Surrogate-model predictions

| crystal | symmetry | system | method | result |
|---|---|---|---|---|
| alpha-quartz SiO2 | - | defect pair of a Li-for-Si substitution and a Ge-for-Si substitution | ML-predicted HSE06 | complex binding energy (> 0 is attractive) for p-type limit, E_F = E_v 0.47 eV |
| cubic BAs | - | defect pair of a Ge-for-B substitution and a Be-for-B substitution | ML-estimated HSE06 | complex binding energy (> 0 is attractive) for p-type limit, E_F = E_v 0.44 eV |
| 2H-MoS2 | - | defect pair of Fe in an interstitial position and a C-for-Mo substitution | ML-estimated HSE06 | complex binding energy (> 0 is attractive) for E_F = E_v + E_g/2 2.14 eV |
| C | Fd-3m | As on C's site next to interstitial N | surrogate HSE06 | complex binding energy (> 0 is attractive) for neutral pair from neutral constituents 3.31 eV |
| tetragonal rutile SnO2 | - | defect pair of Ni in an interstitial position and H in an interstitial position | ML-estimated HSE06 | complex binding energy (> 0 is attractive) for neutral pair from neutral constituents 0.35 eV |
| monoclinic HfO2 | P21/c | Sc on Hf's site next to Si on Hf's site | ML-HSE06 | complex binding energy (> 0 is attractive) for (Sc_Hf-Si_Hf)^{-3} from Sc_Hf^{-1} + Si_Hf^{-2} -0.19 eV |
| cubic ZnTe | - | defect pair of a Ti-for-Zn substitution and a Mg-for-Zn substitution | surrogate HSE06 | complex binding energy (> 0 is attractive) for (Mg_Zn-Ti_Zn)^{+2} from Mg_Zn^{0} + Ti_Zn^{+2} 0.04 eV |
| Si-I | - | defect pair of a substitutional Zn atom and a substitutional Cl atom | surrogate HSE06 | complex binding energy (> 0 is attractive) for (Cl_Si-Zn_Si)^{-1} from Cl_Si^{+1} + Zn_Si^{-2} 2.43 eV |
| tetragonal GeO2 | - | defect pair of Na in an interstitial position and a B-for-Ge substitution | estimated HSE06 | complex binding energy (> 0 is attractive) for (B_Ge-Na_i)^{0} from B_Ge^{-1} + Na_i^{+1} 0.92 eV |
| β-Si3N4 | P63/m | defect pair of a Zr-for-Si substitution and a Hf-for-Si substitution | ML-estimated HSE06 | complex binding energy (> 0 is attractive) for (Hf_Si-Zr_Si)^{-1} from Hf_Si^{0} + Zr_Si^{-1} 0.43 eV |
| ZrSiO4 | I41/amd | Ti on Si's site next to a vacancy of Zr | ML-HSE06 | complex binding energy (> 0 is attractive) for (Ti_Si-V_Zr)^{-5} from Ti_Si^{-1} + V_Zr^{-4} -0.79 eV |
| zircon-type HfSiO4 | - | defect pair of a Na-for-Hf substitution and a Mo-for-Hf substitution | ML-HSE06 | complex binding energy (> 0 is attractive) for (Mo_Hf-Na_Hf)^{-1} from Mo_Hf^{+2} + Na_Hf^{-3} 2.04 eV |
| hexagonal La2O3 | P-3m1 | C on La's site next to Cd on La's site | surrogate HSE06 | complex binding energy (> 0 is attractive) for (C_La-Cd_La)^{0} from C_La^{+1} + Cd_La^{-1} 0.66 eV |
| ceria (CeO2) | - | defect pair of Na in an interstitial position and a P-for-O substitution | ML-estimated HSE06 | complex binding energy (> 0 is attractive) for (P_O-Na_i)^{+4} from P_O^{+3} + Na_i^{+1} -0.07 eV |
| periclase (MgO) | - | defect pair of an O monovacancy and a P-for-O substitution | ML-HSE06 | complex binding energy (> 0 is attractive) for p-type limit, E_F = E_v -2.24 eV |
| 2H-AlN | - | defect pair of Na in an interstitial position and a P-for-N substitution | estimated HSE06 | complex binding energy (> 0 is attractive) for (P_N-Na_i)^{+3} from P_N^{+2} + Na_i^{+1} -0.66 eV |